# Neural-network predictions for known or invented materials (not simulated directly)

FeSeF7 (space group Pmmm) by ML-r²SCAN+U and HSE06 => total (electronic + ionic) dielectric constant 8.2
amorphous Ca0.8Ta0.2O1.11As0.12 on GaN by ML-r²SCAN with hybrid band edges (remark: a learned potential made the glass; this method failed a lab check) => electron tunneling barrier 1.27 eV